Machine-learning estimates for materials that may not exist (not first-principles results):

Al5NbRu4 in P4/mmm was studied in ML-r²SCAN, where its ρ × λ (best axis) equals 8.1 ×10⁻¹⁶ Ω m². Au7AgCu4 in No. 2 was studied in ML-r²SCAN, where its ρ × λ (best axis) equals 9.5 ×10⁻¹⁶ Ω m². Within ML-r²SCAN, Ga2Rh4Ba in No. 136 is found to have a ρ × λ (best axis) of 11.8 ×10⁻¹⁶ Ω m². Within ML-r²SCAN, V3Ta4B4C4 in No. 71 is found to have a ρ × λ (best axis) of 13.0 ×10⁻¹⁶ Ω m². GaRu5Hf2P2 in No. 127 was studied in ML-r²SCAN, where its ρ × λ (best axis) equals 10.9 ×10⁻¹⁶ Ω m². Within ML-r²SCAN, Ru3ZnTi2O6 in No. 44 is found to have a ρ × λ (best axis) of 13.4 ×10⁻¹⁶ Ω m². Rb3Pd5Pb in Imma was studied in ML-r²SCAN, where its ρ × λ (best axis) equals 27.6 ×10⁻¹⁶ Ω m². Within ML-r²SCAN, Pd5GeSb in P4/mmm is found to have a ρ × λ (best axis) of 14.6 ×10⁻¹⁶ Ω m². CaSn5 in P-3m1 was studied in ML-r²SCAN, where its ρ × λ (best axis) equals 17.2 ×10⁻¹⁶ Ω m². Within ML-r²SCAN, Sn4Ti3Si4 in No. 71 is found to have a ρ × λ (best axis) of 15.9 ×10⁻¹⁶ Ω m². Within ML-r²SCAN, FeIrZr2 in No. 11 is found to have a ρ × λ (best axis) of 14.9 ×10⁻¹⁶ Ω m². Ni2Hf in No. 191 was studied in ML-r²SCAN, where its ρ × λ (best axis) equals 8.7 ×10⁻¹⁶ Ω m². Y2HfRu5B2 in P4/mbm was studied in ML-r²SCAN, where its ρ × λ (best axis) equals 8.2 ×10⁻¹⁶ Ω m². Within ML-r2SCAN+rVV10, Sr2La4Sb3O2 in I4/mmm is found to have a ρ × λ (best axis) of 29.5 ×10⁻¹⁶ Ω m². Within ML-r²SCAN, Ru5Zr5P6 in No. 38 is found to have a ρ × λ (best axis) of 13.4 ×10⁻¹⁶ Ω m². Ti6C2N in No. 136 was studied in ML-r²SCAN, where its ρ × λ (best axis) equals 10.2 ×10⁻¹⁶ Ω m².